According to ML-r2SCAN meta-GGA, monoclinic Mo9Rh (space group P2_1/c) has a formation enthalpy of 0.03 eV/atom.